Estimates, from a fitted model

Columns: ML-estimated lattice parameter c [ångströms]; ML-estimated bulk modulus [GPa]; ML-estimated thermal conductivity [W/(cm K)]; ML-estimated θ_D [K]; ML-estimated formation enthalpy [eV atom⁻¹]
BiGe [No. 107] is 6.0 52 0.161 170 0.01
CsFO3SiSr [No. 189] is 6.8 62 0.0115 338 -3.24
Ba2Mg3Ni [No. 194] is 8.9 25 0.104 190 -0.13
Al6Nb6Tm [No. 191] is 6.3 150 0.171 450 -0.39
CoNbRh [No. 189] is 5.7 240 0.142 393 -0.31
Rb0.76Cs0.04Fe1.6SeS [No. 87] is 8.4 25 0.0164 199 -0.82
GeHg2 [No. 123] is 4.88 54 0.127 118 0.08
MnP2Zr [No. 129] is 7.8 110 0.099 448 -1.05